1. ZnB3O4(OH)3 in No. 14: ML-HSE06 estimated band gap 7.0 eV
2. CuInGa in No. 216, Cu–In exchange defect, charge: 0: ML-r²SCAN energy to exchange two nearby atoms 1.0 eV
3. FrTh2AsP2 in No. 164, (0001)-oriented surface: ML-r²SCAN+rVV10 ionization potential 1.6 eV
4. YMgAlSe4 in No. 74, Mn replacing Al (Mn_Al): ML-r²SCAN+rVV10 with HSE06 band edges (remark: further charges may be stable) transition level above valence band (0/-1) 0.6 eV
5. Al4SiO8 in No. 12, Bi replacing Si (Bi_Si): ML-r²SCAN with HSE06 band edges (remark: further charges may be stable) transition level above valence band (0/-1) 3.3 eV
6. CsCoPt2Ge in P4/mmm: ML-r²SCAN shear modulus 30 GPa
7. Ni3PtSi4 in Pm, (001) surface: ML-r²SCAN work function 4.7 eV
8. Sr6LaCoO8 in No. 8: ML-HSE06 electronic permittivity 3.8